{"compound": "Al₀.₆₂₅Ga₀.₃₇₅As₀.₄₃₇₅Sb₀.₅₆₂₅/InAs heterostructure on a (110) GaAs₀.₃₇₅Sb₀.₆₂₅ substrate", "method": "ML-HSE06 + SOC", "predicted band gap of the first layer [eV]": 1.45}
{"compound": "ZnO/Ga₀.₈₇₅Al₀.₁₂₅N heterostructure on a (10−10) Cd₀.₁₂₅Zn₀.₈₇₅O substrate", "method": "ML-HSE06 + SOC", "predicted band gap of the first layer [eV]": 2.49}
{"compound": "Ga₀.₁₂₅In₀.₈₇₅As/AlSb heterostructure on a (110) AlP₀.₅Sb₀.₅ substrate", "method": "ML-HSE06 + SOC", "predicted band gap of the first layer [eV]": 0.391}
{"compound": "In0.25Ga0.75As0.25Sb0.75/In0.3125Al0.6875Sb on GaSb(001)", "method": "ML-HSE06 + SOC", "predicted band gap of the first layer [eV]": 0.301}
{"compound": "CdSe/Ga₀.₇₅In₀.₂₅P heterostructure on a (001) Zn₀.₁₂₅Cd₀.₈₇₅Se substrate", "method": "ML-HSE06 + SOC", "predicted band gap of the first layer [eV]": 1.36}
{"compound": "AlAs0.25P0.75/AlP0.875Sb0.125 on AlAs(110)", "method": "ML-HSE06 + SOC", "predicted band gap of the first layer [eV]": 1.93}
{"compound": "In0.875Al0.125As/AlAs0.3125P0.375Sb0.3125 on InAs0.1875P0.8125(001)", "method": "ML-HSE06 + SOC", "predicted band gap of the first layer [eV]": 0.60}
{"compound": "In₀.₉₃₇₅Al₀.₀₆₂₅As₀.₆₈₇₅Sb₀.₃₁₂₅/In₀.₁₂₅Ga₀.₈₇₅As₀.₈₁₂₅Sb₀.₁₈₇₅ heterostructure on a (001) GaAs substrate", "method": "ML-HSE06 + SOC", "predicted band gap of the first layer [eV]": 0.180}